rhombohedral Sb2SeO2 (R-3m, No. 166), (0001) surface by ML-r2SCAN+rVV10 -> valence band maximum below the vacuum level 5.26 eV
monoclinic Ag4WO5 (C2/m, No. 12) by ML-r2SCAN -> B0 74 GPa
triclinic Cu2RuO4 (P-1, No. 2) by ML-HSE06 -> predicted energy band gap 1.12 eV
orthorhombic Rb2Pt(CN)4 (Imma, No. 74), interstitial H by ML-DD-RSH-CAM (remark: further charges may be stable) -> (−/0) thermodynamic transition level above the valence band edge 4.72 eV